Surrogate-model predictions

We ran surrogate HSE06 on P migration by the vacancy mechanism in TiO2 (I41/amd) (anatase, on O's site, paired with a vacancy of O, charge -1) and found that its activation energy for migration is 3.01 eV.

We ran estimated r2SCAN on Cu_La with a neighbouring V_La with charge -4 in La2O3 (hexagonal) and found that its migration barrier is 1.57 eV.

We ran ML-predicted r2SCAN on Mo(i) in charge state +2 in SiC (4H) and found that its migration enthalpy is 3.07 eV.

When mobile interstitial Ga [+3] in tetragonal ZrO2 is calculated with ML-estimated r2SCAN, the hopping barrier for long-range diffusion is 1.99 eV.

We ran surrogate r2SCAN on Au migration by the interstitial mechanism in ZnSe (F-43m) (zinc-blende, charge +1) and found that its migration barrier is 0.46 eV.

When interstitially diffusing Au in the 0 charge state in SiO2 (α-quartz) is calculated with surrogate r2SCAN, the diffusion barrier is 0.29 eV.

When mobile interstitial Lu, q = +1 in fluorite CaF2 is calculated with ML-estimated r2SCAN, the activation energy for migration is 1.94 eV.

We ran ML-HSE06 on the Ta interstitial with charge +1 in CdTe (zinc-blende) and found that its hopping barrier for long-range diffusion is 1.04 eV.

When the Ge interstitial with charge +4 in bixbyite Sc2O3 is calculated with ML-predicted r2SCAN, the kinetic barrier to long-range diffusion is 2 eV.

We ran estimated r2SCAN on Ta atom at an interstitial site carrying total charge +1 in garnet Y3Al5O12 and found that its diffusion barrier is 1.27 eV.

When Cu(i)^0 in GaAs (zinc-blende) is calculated with ML-HSE06, the diffusion barrier is 0.31 eV.

We ran estimated r2SCAN on vacancy-mediated boron diffusion in Y2O3 (Ia-3) (bixbyite, on Y's site, paired with a vacancy of Y, charge -3) and found that its diffusion barrier is 2.37 eV.